## niobium dihydride on an indium phosphide (100) substrate
ML-r²SCAN results
interfacial energy: 0.74 J m⁻²

## ruthenium dioxide on a CdZnTe<sub>2</sub>(001) substrate
ML-r²SCAN results
interfacial energy: -0.27 J m⁻²

## iridium oxide on an α-Ga<sub>2</sub>O<sub>3</sub>(0001) substrate
ML-r²SCAN results
interfacial energy: 1.25 J m⁻²

## copper disulfide on an AlGaN<sub>2</sub>(0001) substrate
ML-r²SCAN results
interfacial energy: 0.75 J m⁻²

## MoPt<sub>2</sub>Si<sub>3</sub> on a silicon(100) substrate, with segregated Ti
ML-r²SCAN results
interfacial energy: 0.52 J m⁻²

## Mo2N on GaN(10-10)
ML-r²SCAN results
interfacial energy: 1.73 J m⁻²

## rhenium diboride on a diamond(100) substrate
ML-r²SCAN results
interfacial energy: 4.83 J m⁻²

## LaPd3 on Si(111), with segregated Y
ML-r²SCAN results
interfacial energy: -0.52 J m⁻²

## VPd2 on Si(111)
ML-r²SCAN results
interfacial energy: -0.97 J m⁻²

## Ag<sub>3</sub>Sn on a 3C-SiC(110) substrate
ML-r²SCAN results
interfacial energy: 2.28 J m⁻²

## niobium dihydride on an In<sub>2</sub>AsP(001) substrate
ML-r²SCAN results
interfacial energy: 0.84 J m⁻²

## MgGa<sub>2</sub> on an aluminum nitride (10-10) substrate
ML-r²SCAN results
interfacial energy: 1.67 J m⁻²

## magnesium on a CdZnTe<sub>2</sub>(110) substrate
ML-r²SCAN results
interfacial energy: -0.37 J m⁻²

## scandium arsenide on a 6H-SiC(0001) substrate
ML-r²SCAN results
interfacial energy: 2.04 J m⁻²

## TiIr3 on AlP(110)
ML-r²SCAN results
interfacial energy: 0.68 J m⁻²

## Ti<sub>2</sub>Pd on a diamond(111) substrate
ML-r²SCAN results
interfacial energy: 2.29 J m⁻²